Machine-learning estimates (not simulated directly).

ML-r²SCAN gives a neutral S vacancy (Vac_S) in VSbS5 (No. 19) (sulfur chemical potential at its upper limit) a defect formation enthalpy ΔHf of 0.42 eV.

ML-r²SCAN predicts that a neutral N vacancy (V_N) in ZrMn3N6 (No. 193) (nitrogen chemical potential at its upper limit) has a defect formation enthalpy ΔHf of -0.13 eV.

ML-r²SCAN+rVV10 predicts that a neutral Cu vacancy (V_Cu) in CuSiSe2 (No. 62) (copper chemical potential at its upper limit) has a defect formation enthalpy ΔHf of 0.25 eV.

ML-r²SCAN predicts that a neutral F vacancy (V_F) in CuSr2GaO4F (No. 140) (fluorine chemical potential at its upper limit) has a defect formation enthalpy ΔHf of 5.41 eV.

ML-r²SCAN predicts that a neutral O vacancy (V_O) in Cs2K4Zn2O5 (No. 12) (oxygen chemical potential at its upper limit) has a defect formation enthalpy ΔHf of 3.82 eV.

ML-r²SCAN predicts that a neutral Mg vacancy (V_Mg) in MgGeAsP (No. 9) (magnesium chemical potential at its upper limit) has a defect formation enthalpy ΔHf of 3.79 eV.

ML-r²SCAN gives a neutral O vacancy in ScGaAl2O6 (Pna21) (O-rich) a defect formation enthalpy ΔHf of 5.65 eV.

ML-r²SCAN+D4 gives a neutral S vacancy in Y4CdS2 (Cmcm) (S-rich) a defect formation enthalpy ΔHf of 5.09 eV.

ML-r²SCAN+rVV10 predicts that a neutral I vacancy (V_I) in Ca15MgIn8I8 (No. 7) (iodine chemical potential at its upper limit) has a defect formation enthalpy ΔHf of 3.47 eV.

ML-r²SCAN gives a neutral O vacancy in Na2ZrO3 (C2/c) (O-rich) a defect formation enthalpy ΔHf of 6.85 eV.

ML-r²SCAN predicts that a neutral Mg vacancy (V_Mg) in YMgIn2 (No. 63) (magnesium chemical potential at its upper limit) has a defect formation enthalpy ΔHf of 0.87 eV.

ML-r²SCAN predicts that a neutral Si vacancy (V_Si) in HfGa2SiO7 (No. 2) (silicon chemical potential at its upper limit) has a defect formation enthalpy ΔHf of 13.63 eV.

ML-r²SCAN gives a neutral Ca vacancy in CaC2 (C2/c) (Ca-rich) a defect formation enthalpy ΔHf of 4.87 eV.

ML-r²SCAN gives a neutral N vacancy (V_N) in LuHfN2 (No. 166) (nitrogen chemical potential at its upper limit) a defect formation enthalpy ΔHf of 4.50 eV.

ML-r²SCAN gives a neutral N vacancy (V_N) in MnMo2Hf2N5 (No. 12) (nitrogen chemical potential at its upper limit) a defect formation enthalpy ΔHf of 1.61 eV.

ML-r²SCAN gives a neutral C vacancy in Ti4CuC2 (Cmcm) (C-rich) a defect formation enthalpy ΔHf of 2.70 eV.